ML estimates for possibly hypothetical materials (not simulated directly).

When Fe3Sr on amorphous Al2O3 is calculated with ML-r2SCAN meta-GGA (remark: a learned potential made the glass; this method failed a lab check), the effective gate work function φ$_m$,eff is 3.31 eV. When a tetragonal TiAl(110)/hexagonal BaI$_2$(0001) junction is calculated with ML-r²SCAN+rVV10 (remark: this method failed a lab check), the work of separation is 0.33 J m-2. When trigonal MgBr$_2$(0001) on top of rhombohedral SrCN$_2$(01$\bar{1}$2) is calculated with ML-r²SCAN+rVV10 with HSE06 band edges, the valence-band offset (MgBr$_2$ minus SrCN$_2$) is -2.93 eV. We ran an ML model of a dielectric-dependent hybrid+SOC on KTaO3/LaAl0.5Sc0.5O3 on K0.5Ag0.5TaO3(001) (remark: this method failed a lab check) and found that its valence-band offset (KTaO$_3$ minus LaAl$_{0.5}$Sc$_{0.5}$O$_3$) is -0.09 eV. When $\mathrm{Th_{i}}$ in B6 Ba7 O18 Th1 (space group R$\bar{3}$) (at the allowed chemical potentials that minimize its formation energy) is calculated with ML-r²SCAN with HSE06 band edges (remark: further charges may be stable), the E$_{form}$ (E$_F$ at midgap) is 1.80 eV. When a-Ni–Ta–P (53 at.% Ni, 36 at.% Ta and 11 at.% P) is calculated with ML-r2SCAN meta-GGA (remark: a learned potential made the glass; the modulus is about 15% above a fully relaxed glass's), the Young's modulus is 159 GPa. When a (110)-oriented surface of Cr2 F12 Ni3 (space group P$\bar{4}$2$_1$m) is calculated with an ML model of the study of adsorption in HSE06 (starting from r²SCAN's structures), the ΔE$_{ads}$(CO) at the HSE06 level is -1.04 eV. When Ba5Sr4Mg7Mn14V7 (space group P4/nmm) is calculated with ML-r2SCAN meta-GGA (remark: without LO-TO splitting), the maximum zone-center phonon frequency (no LO-TO splitting) is 310 cm^-1. We ran ML-r²SCAN+rVV10 with HSE06 band edges on Ag(111) on an olivine-type BeAl$_2$O$_4$(100) substrate and found that its electron injection barrier is 5.42 eV. We ran ML-r2SCAN meta-GGA on $\mathrm{V_{La}}^{0}$ in Ag4 La1 Sr2 (space group I4/mmm) (La-rich limit) and found that its defect formation energy is 2.05 eV. We ran ML-HSE06 hybrid DFT on K1 O12 P3 U2 (space group R$\bar{3}$c) and found that its high-frequency dielectric constant is 2.75. We ran ML-r²SCAN with hybrid band edges on a-Ga$_{0.8}$Si$_{0.2}$O$_{1.16}$N$_{0.29}$ in contact with InSb (remark: a learned potential made the glass; this method failed a lab check) and found that its conduction-edge offset (Ga$_{0.8}$Si$_{0.2}$O$_{1.16}$N$_{0.29}$ minus InSb) is 1.67 eV. When a PbTiO$_3$/KSb$_{0.75}$Ta$_{0.25}$O$_3$ heterostructure (substrate: SrSnO$_3$(001)) is calculated with an ML model of a dielectric-dependent hybrid+SOC (remark: this method failed a lab check), the valence-band offset (PbTiO$_3$ minus KTa$_{0.25}$Sb$_{0.75}$O$_3$) is 1.44 eV. When a (20$\bar{3}$)-oriented surface of Ir1 Nb2 Te6 (space group C2/m) is calculated with ML-r²SCAN+rVV10, the work function is 4.96 eV. We ran ML-HSE06 hybrid DFT on F2 Ga6 O24 Ra1 Si3 Y6 (space group P3m1) and found that its high-frequency dielectric constant is 3.33. We ran ML-RPBE on the (001) surface of NiTi2Al (space group Cmcm) and found that its RPBE ΔE$_{ads}$(*C) is 0.82 eV.